ML-r²SCAN+rVV10 predicts that amorphous 63Ta2O5–24Al2O3–13Na2O (mol%) (remark: a learned potential made the glass) has a formation energy per atom of -3.03 eV per atom.

ML-r²SCAN+rVV10 gives amorphous 44.9La2O3–47.8ZrO2–7.2MgO (mol%) (remark: a learned potential made the glass) a formation energy per atom of -3.68 eV per atom.

ML-r2SCAN meta-GGA predicts that amorphous Co69B25Ga6 (remark: a learned potential made the glass) has a formation energy per atom of 0.00 eV per atom.

ML-r²SCAN+rVV10 gives amorphous Ge15Sb12Se73 (remark: a learned potential made the glass) a formation energy per atom of -0.12 eV per atom.

ML-r2SCAN meta-GGA gives amorphous Fe73Al10B17 (remark: a learned potential made the glass) a formation energy per atom of 0.00 eV per atom.

ML-r²SCAN+rVV10 gives amorphous Zn7Se66Ag27 (remark: a learned potential made the glass) a formation energy per atom of -0.04 eV per atom.

ML-r²SCAN+rVV10 gives amorphous Sr61Ga23Hf16 oxide (remark: a learned potential made the glass) a formation energy per atom of -3.01 eV per atom.

ML-r²SCAN+rVV10 predicts that amorphous In33Se67 (remark: a learned potential made the glass) has a formation energy per atom of -0.48 eV per atom.

ML-r²SCAN+rVV10 predicts that amorphous 42.4ZnO–34.8GeO2–8.7In2O3–14.1SnO2 (mol%) (remark: a learned potential made the glass) has a formation energy per atom of -1.70 eV per atom.

ML-r²SCAN+rVV10 predicts that amorphous Se20Ta80 (remark: a learned potential made the glass) has a formation energy per atom of -0.13 eV per atom.

ML-r²SCAN+rVV10 predicts that amorphous Hf0.67Si0.23W0.1O1.917N0.122 (remark: a learned potential made the glass) has a formation energy per atom of -3.22 eV per atom.

ML-r²SCAN+rVV10 gives amorphous Zr89O11 (ρ = 1.727 g/cm³) (remark: a learned potential made the glass) a formation energy per atom of -0.48 eV per atom.